At the ML-DFT (r2SCAN) level, Ag5AsSe4 (Cmc2_1, orthorhombic) shows a valence-band separation E_v1 − E_v2 of 0.022 eV.
At the ML-r²SCAN+rVV10 level, MgTi8Cu3Sb3PtO24 (P31m, trigonal) shows a valence-band separation E_v1 − E_v2 of 0.007 eV.
At the ML-r²SCAN+rVV10 level, Ag2Y2ZrTe6 (C2/m, monoclinic) shows a valence-band separation E_v1 − E_v2 of 0.017 eV.
At the ML-r²SCAN+rVV10 level, CrNI3 (P-1, triclinic) shows a valence-band separation E_v1 − E_v2 of 0.014 eV.
At the ML-DFT (r2SCAN) level, NaGd2F7 (R-3m) shows a valence-band separation E_v1 − E_v2 of 0.056 eV.
According to ML-DFT (r2SCAN), Zr3Te2SeO15 (P2/c) has a valence-band separation E_v1 − E_v2 of 0.001 eV.
At the ML-DFT (r2SCAN) level, Li4Cr3UO14 (P-1) shows a valence-band separation E_v1 − E_v2 of 0.024 eV.
At the ML-r²SCAN+rVV10 level, B1 sodium iodide shows a valence-band separation E_v1 − E_v2 of 0.000 eV.
According to ML-r²SCAN+rVV10, Na6Li3H3Se4S8 (P-1, triclinic) has a valence-band separation E_v1 − E_v2 of 0.031 eV.
According to ML-r²SCAN+rVV10, C16H12N2O4PbPo (P-1, triclinic) has a valence-band separation E_v1 − E_v2 of 0.083 eV.
According to ML-DFT (r2SCAN), Bi2AgPS5 (Cmc21) has a valence-band separation E_v1 − E_v2 of 0.073 eV.
At the ML-DFT (r2SCAN) level, CsK2LaO3 (Pmmn, orthorhombic) shows a valence-band separation E_v1 − E_v2 of 0.010 eV.
At the ML-DFT (r2SCAN) level, ScTi4Nb3Sb4O24 (P1, triclinic) shows a valence-band separation E_v1 − E_v2 of 0.140 eV.
At the ML-DFT (r2SCAN) level, Cu2ZnO2 (I4/mmm, tetragonal) shows a valence-band separation E_v1 − E_v2 of 0.021 eV.
According to ML-DFT (r2SCAN), lanthanum oxysulfate (La2O2(SO4)) (C2/c, monoclinic) has a valence-band separation E_v1 − E_v2 of 0.001 eV.
At the ML-DFT (r2SCAN) level, Ba3Li6ZrAsBrO10 (P-1, triclinic) shows a valence-band separation E_v1 − E_v2 of 0.023 eV.
At the ML-r²SCAN+rVV10 level, AgRb2F11 (Ibam, orthorhombic) shows a valence-band separation E_v1 − E_v2 of 0.004 eV.
At the ML-r²SCAN+rVV10 level, LiBaYBr6 (P-31c, trigonal) shows a valence-band separation E_v1 − E_v2 of 0.000 eV.
According to ML-r²SCAN+rVV10, NH4C2HO4 (P2_1/c, monoclinic) has a valence-band separation E_v1 − E_v2 of 0.001 eV.
According to ML-r²SCAN+rVV10, KGaGeS4 (I-4) has a valence-band separation E_v1 − E_v2 of 0.161 eV.
According to ML-r²SCAN+rVV10, P4H6N11SiO2 (C2/c, monoclinic) has a valence-band separation E_v1 − E_v2 of 0.073 eV.
According to ML-r²SCAN+rVV10, C5H5N5O2 (P-1, triclinic) has a valence-band separation E_v1 − E_v2 of 0.058 eV.
At the ML-DFT (r2SCAN) level, Li4HfF8 (Pnma, orthorhombic) shows a valence-band separation E_v1 − E_v2 of 0.000 eV.
At the ML-DFT (r2SCAN) level, SrCl2 (Pbca) shows a valence-band separation E_v1 − E_v2 of 0.001 eV.